Estimated by a model fitted to DFT

According to ML-predicted r2SCAN+rVV10, Pm-3m LaPd3(100) on Fm-3m SnF3(100) (remark: this method failed a lab check: work of separation) has a work of separation of 2.8 J/m².